Values estimated by a neural network for real and hypothetical materials

At the ML-r²SCAN+rVV10 level, a neutral I vacancy (V_I) in C₂₀H₁₄F₄I₂N₂O₄ (space group No. 2) (I-rich) shows an energy of formation of 1.90 eV.